Learned estimates of DFT results for possibly hypothetical materials

Ni2As4Pt10I (space group P-421c) | ML-r²SCAN | E_form: -0.24 eV/atom
Al2BiSe4 (space group P4/nnc), F-on-Se substitution, growth conditions most conducive to defect formation | ML-r2SCAN+rVV10 with HSE06 band edges (remark: further charges may be stable) | defect formation energy at mid-gap: 1.37 eV
MnBi3O6 (space group Cmc21) | ML-HSE | electronic dielectric constant: 5.98
BaGeTeO6 (space group P312), interstitial O, growth conditions most conducive to defect formation | ML-r2SCAN with HSE06 band edges (remark: further charges may be stable) | defect formation energy at mid-gap: 2.79 eV
Sc2PtGa (space group P4/mmm) | ML-r²SCAN | bulk modulus B0: 112 GPa
HfCa2S4 (space group P-1) | ML-r2SCAN+rVV10 | bulk modulus B0: 60 GPa
W4Gd4SiO20 (space group I41/a) | ML-r²SCAN | estimated energy gap: 4.13 eV
HRhO2 (space group R-3m), vacant H site, growth conditions most conducive to defect formation | ML-r2SCAN with HSE06 band edges (remark: further charges may be stable) | defect formation energy at mid-gap: 0.25 eV
HgBPSe (space group R3m) | ML-GW (G0W0@r2SCAN) | estimated energy gap: 1.22 eV
HfZnIn (space group P63/mmc), (10-14) surface | ML-r²SCAN | surface formation energy: 1.33 J m⁻²
Cr3YP2Se9 (space group P21) | ML-r2SCAN+rVV10 | average electron effective mass: 3.4 m₀
Ga3Cu2Nb2 (space group Cmcm), (112) face | ML-r²SCAN | WF: 4.51 eV
La2Zn3Ga6 (space group P-62m) | ML-r²SCAN | plasma frequency: 3.15 eV
Ba2BiYS5 (space group Cmc21) | ML-r2SCAN+rVV10 | bulk modulus B0: 50.6 GPa
NbBr2 in bilayer form | ML-r2SCAN+rVV10 (remark: this method failed a lab check) | work of separation W_sep: 0.231 J m⁻²
NiGa5Ho3Ca2 (space group Pmm2) | ML-r2SCAN+rVV10 | shear modulus: 40.9 GPa